crystal; space group; method; bare plasma frequency ωpl [eV]
Ti₁₁NiAg₃; #81; ML-r2SCAN; 1.58
Ac₂Ti₃Cd₄In₉Pt₃₆; #123; ML-r2SCAN; 2.82
Co₂CuNiSb₂As; #160; ML-r2SCAN; 4.54
Ba₆RhIrAu; #163; ML-r2SCAN; 2.03
Sc₂ZrCu₃; #65; ML-r2SCAN; 4.01
Sc₂MnAgSb₄AsPd₃; #6; ML-r2SCAN; 2.99
WFeP; #38; ML-r2SCAN; 1.61
Ca₁₅Th₅Ge₁₆As₄; #44; ML-r2SCAN; 1.74
Ba₆Au₅Ge; #65; ML-r2SCAN; 2.98
Y3SiS2; P-3m1; ML-r2SCAN; 3.88
FeNaPt₄; #67; ML-r2SCAN; 4.54
YMnCuSi2; I-4m2; ML-r2SCAN; 3.75
Ru₃Ta₂Ga₂; #65; ML-r2SCAN; 3.74
ErFeZn₃; #62; ML-r2SCAN; 2.83
LaGa₂Al₆; #123; ML-r2SCAN; 6.19
Hf5S2N5; C2/m; ML-r2SCAN; 2.61